README: all listed values are machine-learned estimates of what the stated method would give and should not be cited as calculations or measurements. Some random noise has been added.

If ML-predicted r2SCAN is used for tungsten(110) on rock salt-structured tantalum nitride (110) with 12.2 atoms/nm² of fluorine trapped beneath the film (remark: not checked against measurements), the resulting work of separation after relaxation is 0.3 J m⁻².
With the ML-predicted r2SCAN functional, the relaxed separation energy per unit area for the tungsten(110)-on-α-cristobalite-structured silica(101) interface carrying magnesium at a dose of 4.9e14 cm^-2 (remark: not checked against measurements) works out to 0.21 J m⁻².
Going by ML-predicted r2SCAN, the separation energy per unit area (after relaxation, impurity kept on the side that minimizes the energy) for a film of beryllium(0001) on Mo-terminated molybdenum diboride (0001) with hydrogen at a coverage of 0.43 ML at the interface (remark: not checked against measurements) should be 2.4 J m⁻².
For a film of tin(100) on tin monoxide (001) with chlorine at 3/4 monolayer coverage at the interface (remark: not checked against measurements), the work of separation at the ML-predicted r2SCAN level of theory is 0.22 J m⁻².
This section concerns platinum(111)/Al$_{2}$SiO$_{5}$(001) with fluorine at 11.4 atoms per nm² between film and substrate (remark: this method failed a lab check: a work of adhesion's change between two substrates), whose separation energy per unit area (after relaxation, impurity kept on the side that minimizes the energy) in ML-predicted r²SCAN+rVV10 is about 1.3 J m⁻².
ML-predicted r²SCAN+rVV10 | calcium(001) bonded to scandium diboride (10-11) with an amount of hydrogen equivalent to 1.75 ML in between (remark: this method has passed no lab check, and failed one on pairs that react) | relaxed separation work (lower of the values for leaving the impurity on the film or on the substrate) | 1.52 J m⁻²
In this work, the relaxed work of adhesion for nickel(111) bonded to Ta-terminated ε-TaN-structured tantalum nitride (0001) with sulfur at 1/3 monolayer coverage in between (remark: this method has passed no lab check, and failed one on pairs that react) at the ML-predicted r²SCAN+rVV10 level is 2.5 J m⁻².
For an interface holding an amount of nitrogen equivalent to 0.40 ML between nickel(111) and Hf-terminated strontium hafnate (010) (remark: this method failed a lab check: a work of adhesion's change between two substrates), the interfacial work of separation expected from ML-predicted r²SCAN+rVV10 is about 1.47 J m⁻².
In the case of an interface holding 2.9e14 fluorine atoms per square centimetre between nickel monoaluminide (110) and ε-TaN-structured tantalum nitride (11-20) (remark: not checked against measurements), the relaxed adhesion energy (work per area to split the interface, minimized over which surface keeps the impurity) from ML-predicted r2SCAN is 0.7 J m⁻².
The film-substrate work of separation (including relaxation, with the impurity remaining on the surface where it is more stable) that ML-predicted r2SCAN assigns to the interface between iron(110) and PtCoO$_{2}$(11-20) containing sulfur at an areal density of 9.5 nm^-2 (remark: not checked against measurements) is 0.88 J m⁻².
With the ML-predicted r2SCAN functional, the relaxed work of adhesion for the chromium(110)/strontium fluoride (111) boundary decorated with 12.2 sulfur atoms per square nanometre (remark: not checked against measurements) works out to 0.07 J m⁻².
The ML-predicted r2SCAN functional places the impurity-modified work of separation for iridium(111) on Ru-terminated ruthenium monosilicide (111) with oxygen at a coverage of 3/4 ML where the two meet (remark: not checked against measurements) at 0.9 J m⁻².
If you need the relaxed adhesion energy (work per area to split the interface, minimized over which surface keeps the impurity) for the Al$_{3}$Sc(111)/C49-structured titanium disilicide (111) junction incorporating nitrogen impurities at 1.1e15 cm⁻² (remark: not checked against measurements), ML-predicted r2SCAN gives 1.1 J m⁻².
Entry for tungsten(110) bonded to palladium silicide (11-21) with a sheet density of 1.2e15 fluorine atoms per cm² in between (remark: not checked against measurements): ML-predicted r2SCAN relaxed work of adhesion = 0.29 J m⁻².
Question: For the tin(100)/potassium chloride (001) junction incorporating 1/3 ML of silicon (remark: not checked against measurements), what is the relaxed separation energy per unit area in ML-predicted r2SCAN? Answer: 0.2 J m⁻².
Our ML-predicted r2SCAN estimate of the film-substrate work of separation (including relaxation, with the impurity remaining on the surface where it is more stable) for tin(100) on C-terminated tungsten carbide (0001) with nitrogen at 3/4 monolayer coverage where the two meet (remark: not checked against measurements) is 1.82 J m⁻².
Checked the ML-predicted r2SCAN relaxed work of separation (cost per unit area of detaching the film, with the impurity on the more favourable face) for the silver(111)-on-molybdenum monoboride (110) interface carrying carbon impurities at 5.4e14 cm⁻² (remark: not checked against measurements) and got 1.4 J m⁻².
For the work of separation (relaxed, with the impurity staying on whichever surface gives the lower energy) for osmium(0001) on lead fluoride (110) with boron at an areal density of 11.2 nm^-2 between them (remark: this method failed a lab check: a work of adhesion's change between two substrates), the ML-predicted r²SCAN+rVV10 value is about 1.47 J m⁻².
